{"formula": "amorphous GeO₂–SnO₂–SiO₂ (74 mol% GeO₂, 18 mol% SnO₂, 8 mol% SiO₂)", "xc": "ML-r²SCAN+rVV10", "remark": "a learned potential made the glass", "formation energy [eV per atom]": -1.78}
{"formula": "amorphous Al49La28Ta23 oxide", "xc": "ML-r²SCAN+rVV10", "remark": "a learned potential made the glass", "formation energy [eV per atom]": -3.36}
{"formula": "amorphous Al₇As₄₇Se₄₆ (at.%)", "xc": "ML-r²SCAN+rVV10", "remark": "a learned potential made the glass", "formation energy [eV per atom]": -0.13}
{"formula": "amorphous B81H17N2 at 1.470 g/cm³", "xc": "ML-r²SCAN+rVV10", "remark": "a learned potential made the glass", "formation energy [eV per atom]": 0.17}
{"formula": "amorphous Hf₀.₈₂Sc₀.₁₈O₁.₆₉N₀.₁₅", "xc": "ML-r²SCAN+rVV10", "remark": "a learned potential made the glass", "formation energy [eV per atom]": -3.58}
{"formula": "amorphous Mo₅₄Bi₃₁Hf₁₅ (at.%)", "xc": "ML-DFT (r2SCAN)", "remark": "a learned potential made the glass", "formation energy [eV per atom]": 0.28}
{"formula": "amorphous Si42Zn6Se52", "xc": "ML-r²SCAN+rVV10", "remark": "a learned potential made the glass", "formation energy [eV per atom]": -0.29}
{"formula": "amorphous SiO₂–B₂O₃–Al₂O₃ (71.8 mol% SiO₂, 14.7 mol% B₂O₃, 13.5 mol% Al₂O₃)", "xc": "ML-r²SCAN+rVV10", "remark": "a learned potential made the glass", "formation energy [eV per atom]": -2.90}